In2GeS4 [Pnma], Sn on In's site by ML-DD-RSH-CAM (remark: further charges may be stable) => E$_{CBM}$ - E(+/0) 0.4 eV
Ca$_{3}$SnSe$_{4}$ [R$\bar{3}$m, #166], Se antisite on the Ca site ($\mathrm{Se_{Ca}}$) by ML-DD-RSH-CAM (remark: further charges may be stable) => E$_{CBM}$ - E(+/0) 2.0 eV
BeSiP2 [I-42d], P vacancy by ML-HSE06 hybrid DFT (remark: further charges may be stable) => E$_{CBM}$ - E(+/0) 0.7 eV
Mg$_{2}$Cd$_{2}$Te$_{3}$Se [C2, #5], Al-for-Mg substitution ($\mathrm{Al_{Mg}}$) by ML-r2SCAN+rVV10 with HSE06 band edges (remark: further charges may be stable) => E$_{CBM}$ - E(+/0) 0.0 eV
Ru$_{2}$TiSn [Fm$\bar{3}$m, #225], vanadium-for-Sn substitution by ML-r2SCAN with HSE06 band edges (remark: further charges may be stable) => E$_{CBM}$ - E(+/0) 0.6 eV
BaS [Fm$\bar{3}$m, #225], S self-interstitial ($\mathrm{S_{i}}$) by ML-HSE06 hybrid DFT (remark: further charges may be stable) => E$_{CBM}$ - E(+/0) 2.8 eV
Ga$_{4}$PAs$_{3}$ [P$\bar{4}$3m, #215], As self-interstitial ($\mathrm{As_{i}}$) by ML-HSE06 hybrid DFT (remark: further charges may be stable) => E$_{CBM}$ - E(+/0) 0.9 eV
PtN$_{2}$S$_{2}$ [C2/m, #12], C-for-N substitution ($\mathrm{C_{N}}$) by ML-DD-RSH-CAM (remark: further charges may be stable) => E$_{CBM}$ - E(+/0) 1.7 eV
La$_{3}$SbO$_{3}$ [C2/m, #12], Te-for-Sb substitution ($\mathrm{Te_{Sb}}$) by ML-HSE06 hybrid DFT (remark: further charges may be stable) => E$_{CBM}$ - E(+/0) 0.6 eV
AlF$_{3}$ [R$\bar{3}$c, #167], missing F atom ($\mathrm{v_{F}}$) by ML-DD-RSH-CAM (remark: further charges may be stable) => E$_{CBM}$ - E(+/0) 3.8 eV
GaScN2 [I-42d], N vacancy by ML-HSE06 hybrid DFT (remark: further charges may be stable) => E$_{CBM}$ - E(+/0) 1.1 eV
MgHgSi2P4 [I-4], Si on Mg's site by ML-HSE06 hybrid DFT (remark: further charges may be stable) => E$_{CBM}$ - E(+/0) 0.5 eV
Zr$_{3}$Sn$_{2}$Se$_{8}$ [C2/m, #12], interstitial H ($\mathrm{H_{i}}$) by ML-DD-RSH-CAM (remark: further charges may be stable) => E$_{CBM}$ - E(+/0) 0.0 eV
BaCuSF [P4/nmm, #129], Mg-for-Cu substitution ($\mathrm{Mg_{Cu}}$) by ML-HSE06 hybrid DFT (remark: further charges may be stable) => E$_{CBM}$ - E(+/0) 0.1 eV
Si$_{2}$(CN$_{2}$)N$_{2}$ [Aea2, #41], P-for-N substitution ($\mathrm{P_{N}}$) by ML-HSE06 hybrid DFT (remark: further charges may be stable) => E$_{CBM}$ - E(+/0) 4.5 eV
AuPS$_{4}$ [P$\bar{1}$, #2], Cl-for-S substitution ($\mathrm{Cl_{S}}$) by ML-HSE06 hybrid DFT (remark: further charges may be stable) => E$_{CBM}$ - E(+/0) 1.3 eV
K2MgTe2 [Pbcn], Al on Mg's site by ML-r2SCAN with HSE06 band edges (remark: further charges may be stable) => E$_{CBM}$ - E(+/0) 0.8 eV
Sc$_{4}$Al$_{2}$O$_{9}$ [P2$_{1}$/c, #14], Sc self-interstitial ($\mathrm{Sc_{i}}$) by ML-DD-RSH-CAM (remark: further charges may be stable) => E$_{CBM}$ - E(+/0) 1.3 eV
AgInP$_{2}$Se$_{6}$ [P$\bar{3}$1c, #163], Cl-for-Se substitution ($\mathrm{Cl_{Se}}$) by ML-r2SCAN+rVV10 with HSE06 band edges (remark: further charges may be stable) => E$_{CBM}$ - E(+/0) 0.6 eV
Na$_{5}$WO$_{5}$ [C2/m, #12], missing O atom ($\mathrm{v_{O}}$) by ML-r2SCAN with HSE06 band edges (remark: further charges may be stable) => E$_{CBM}$ - E(+/0) 0.9 eV
CsTeSe$_{3}$ [P2$_{1}$/c, #14], F-for-Se substitution ($\mathrm{F_{Se}}$) by ML-HSE06 hybrid DFT (remark: further charges may be stable) => E$_{CBM}$ - E(+/0) 0.9 eV
NaCuCO$_{3}$ [P2$_{1}$/c, #14], Ga-for-Cu substitution ($\mathrm{Ga_{Cu}}$) by ML-HSE06 hybrid DFT (remark: further charges may be stable) => E$_{CBM}$ - E(+/0) 2.7 eV
Hf2ON2 [I4/mmm], Ni on N's site by ML-r2SCAN with HSE06 band edges (remark: further charges may be stable) => E$_{CBM}$ - E(+/0) 1.6 eV